Estimated by a model fitted to DFT

tetragonal TaAs(001)/cubic Co$_2$MnGa(110) junction; estimated r2SCAN+rVV10; ideal work of separation: 4.72 J m⁻²
body-centered cubic Na(110)/cubic CdS(110) junction; estimated r2SCAN+rVV10 (remark: this method failed a lab check: work of separation); ideal work of separation: 0.9 J m⁻²